Machine-learning estimates for known or invented materials:

Ba3CaTa4Ru4O24 (P312) was studied in ML-r2SCAN meta-GGA, where its mh* (DOS) equals 6.7 m₀.

Within ML-r2SCAN+rVV10, N26H42Si2 (P-1, No. 2) is found to have a mh* (DOS) of 9.1 m₀.

Within ML-r2SCAN+rVV10, Sn2PuNaCl8 (P-1, No. 2) is found to have a mh* (DOS) of 12.7 m₀.

BaSrMn2O6 (P31m) was studied in ML-r2SCAN meta-GGA, where its mh* (DOS) equals 5.2 m₀.

BiLaS3 (C2/c, No. 15) was studied in ML-r2SCAN meta-GGA, where its mh* (DOS) equals 2.94 m₀.

Within ML-r2SCAN meta-GGA, Zr3GeO8 (I-42m, No. 121) is found to have a mh* (DOS) of 4.4 m₀.

Y3SeCl7 (P3m1, No. 156) was studied in ML-r2SCAN+rVV10, where its mh* (DOS) equals 7.9 m₀.

Within ML-r2SCAN meta-GGA, K2SCl2F4 (I4/mmm, No. 139) is found to have a mh* (DOS) of 6.0 m₀.

PaOI3 (C2/m) was studied in ML-r2SCAN+rVV10, where its mh* (DOS) equals 2.84 m₀.

Within ML-r2SCAN+rVV10, Tl6Si3B6Se2O22 (P-1, No. 2) is found to have a mh* (DOS) of 5.5 m₀.

As4V2O11 (P1, No. 1) was studied in ML-r2SCAN+rVV10, where its mh* (DOS) equals 4.4 m₀.

AlScMgCl6 (P-31c, No. 163) was studied in ML-r2SCAN+rVV10, where its mh* (DOS) equals 4.1 m₀.

In2GeF6 (Fm-3m) was studied in ML-r2SCAN meta-GGA, where its mh* (DOS) equals 13.1 m₀.

Within ML-r2SCAN meta-GGA, PuGd6O12 (R-3, No. 148) is found to have a mh* (DOS) of 12.0 m₀.

Within ML-r2SCAN+rVV10, CsSeO2Cl (P2_1/m, No. 11) is found to have a mh* (DOS) of 4.2 m₀.

Within ML-r2SCAN meta-GGA, CrCa7Sr8O16 (Cm, No. 8) is found to have a mh* (DOS) of 7.3 m₀.

Within ML-r2SCAN+rVV10, Y2SrTe4 (C2/c, No. 15) is found to have a mh* (DOS) of 0.74 m₀.

Within ML-r2SCAN+U+rVV10, La4VAs3O16 (P-421m) is found to have a mh* (DOS) of 8.4 m₀.

WCo2GdKO7 (P-1, No. 2) was studied in ML-r2SCAN+U, where its mh* (DOS) equals 7.1 m₀.

Within ML-r2SCAN meta-GGA, KBiSO4Br2 (P2_12_12_1, No. 19) is found to have a mh* (DOS) of 6.6 m₀.

Within ML-r2SCAN meta-GGA, Ag2CeO4 (C2/c, No. 15) is found to have a mh* (DOS) of 9.2 m₀.

Within ML-r2SCAN+U, Cr2Fe4Ca3O12 (C2/m, No. 12) is found to have a mh* (DOS) of 4.7 m₀.

Within ML-r2SCAN+rVV10, Cr2S2ClBr (Pmm2, No. 25) is found to have a mh* (DOS) of 1.26 m₀.

Within ML-r2SCAN+rVV10, C10H12FNO4 (P-1) is found to have a mh* (DOS) of 9.5 m₀.